# A fitted model's guesses for possibly hypothetical materials (not simulated directly)

1. YAl$_{0.25}$In$_{0.75}$O$_3$/Sr$_{0.5}$Pb$_{0.5}$TiO$_3$ heterojunction grown on NdScO$_3$(001): an ML model of a dielectric-dependent hybrid + SOC (remark: this method failed a lab check) electron barrier from the first layer into the second -1.75 eV